Machine-learning estimates, not calculations

{"compound": "As2SO6 (001) (P21212)/Te (10-10) (P3121)", "method": "ML-estimated r²SCAN+rVV10", "work of separation [J/m²]": 0.21}
{"compound": "R-3m Sb(01-15) on C2/c Cu6Sn5(001)", "method": "ML-estimated r²SCAN+rVV10", "work of separation [J/m²]": 1.01}
{"compound": "SrPd5 (10-10) (P6/mmm)/Ti2O (01-11) (P-3m1)", "method": "ML-estimated r²SCAN+rVV10", "work of separation [J/m²]": 4.09}
{"compound": "TmIn3 (100) (Pm-3m)/CuNbO3 (110) (C2/m)", "method": "ML-estimated r²SCAN+rVV10", "remark": "this method failed a lab check: work of separation", "work of separation [J/m²]": 1.94}
{"compound": "Fm-3m Ag(100) on P-6m2 MoP(0001)", "method": "ML-estimated r²SCAN+rVV10", "work of separation [J/m²]": 3.12}
{"compound": "PbF2 (111)–Re (0001) interface", "method": "ML-estimated r²SCAN+rVV10", "remark": "this method failed a lab check: a work of adhesion's change between two substrates", "work of separation [J/m²]": 0.93}
{"compound": "Pb(111) on TiSi(001) (FeB structure)", "method": "ML-estimated r²SCAN+rVV10", "remark": "this method has passed no lab check, and failed one on pairs that react", "work of separation [J/m²]": 1.41}
{"compound": "Y2Si2O7 (110)–Ru (0001) interface", "method": "ML-estimated r²SCAN+rVV10", "remark": "this method failed a lab check: a work of adhesion's change between two substrates", "work of separation [J/m²]": 1.08}
{"compound": "CuGaSe2 (110) (I-42d)/CaZrO3 (001) (Pnma)", "method": "ML-estimated r²SCAN+rVV10", "work of separation [J/m²]": 1.01}
{"compound": "B13C2 (01-12) (R-3m)/PrHg (100) (Pm-3m)", "method": "ML-estimated r²SCAN+rVV10", "work of separation [J/m²]": 3.96}
{"compound": "Imma Ca3GeO(121) on F-43m BAs(110)", "method": "ML-estimated r²SCAN+rVV10", "work of separation [J/m²]": 0.99}
{"compound": "V-terminated V2AlC (0001)–Ce (111) interface", "method": "ML-estimated r²SCAN+rVV10", "remark": "this method has passed no lab check, and failed one on pairs that react", "work of separation [J/m²]": 3.39}
{"compound": "ScSb (100) (Fm-3m)/Nb5Te4 (100) (I4/m)", "method": "ML-estimated r²SCAN+rVV10", "work of separation [J/m²]": 0.24}
{"compound": "Fe3C (010) (Pnma)/Sr2ZnN2 (110) (I4/mmm)", "method": "ML-estimated r²SCAN+rVV10", "remark": "this method failed a lab check: work of separation", "work of separation [J/m²]": 2.4}
{"compound": "MgH2 (110) (P42/mnm)/Y3TaO7 (110) (C2221)", "method": "ML-estimated r²SCAN+rVV10", "work of separation [J/m²]": 1.4}
{"compound": "Ta2Se3 (10-1) (P21/m)/Bi2Ir2O7 (100) (Fd-3m)", "method": "ML-estimated r²SCAN+rVV10", "work of separation [J/m²]": 0.77}
{"compound": "Pb2OClF (010) (Cmme)/Li2S (110) (Fm-3m)", "method": "ML-estimated r²SCAN+rVV10", "work of separation [J/m²]": 0.58}
{"compound": "Y2C3 (110) (I-43d)/SiO2 (100) (P41212)", "method": "ML-estimated r²SCAN+rVV10", "remark": "this method failed a lab check: work of separation", "work of separation [J/m²]": 3.27}
{"compound": "Na3OCl (100) (Pm-3m)/RuAs2 (101) (Pnnm)", "method": "ML-estimated r²SCAN+rVV10", "work of separation [J/m²]": 1.37}
{"compound": "Fm-3m ScAs(100) on Imma Zn2SnO4(001) [spinel (100)]", "method": "ML-estimated r²SCAN+rVV10", "remark": "this method failed a lab check: work of separation", "work of separation [J/m²]": 1.48}
{"compound": "Cmcm CrB(021) on R-3m BaGeF6(01-12)", "method": "ML-estimated r²SCAN+rVV10", "remark": "this method failed a lab check: work of separation", "work of separation [J/m²]": 1.34}
{"compound": "LiTaO3 (11−20)–NiAl (110) interface", "method": "ML-estimated r²SCAN+rVV10", "remark": "this method failed a lab check: a work of adhesion's change between two substrates", "work of separation [J/m²]": 0.95}
{"compound": "NdSb (100) (Fm-3m)/K2Se3 (110) (Cmc21)", "method": "ML-estimated r²SCAN+rVV10", "remark": "this method failed a lab check: work of separation", "work of separation [J/m²]": 0.59}
{"compound": "Ni2In3 (10-10) (P-3m1)/Ca2AsI (0001) (R-3m)", "method": "ML-estimated r²SCAN+rVV10", "remark": "this method failed a lab check: work of separation", "work of separation [J/m²]": 0.34}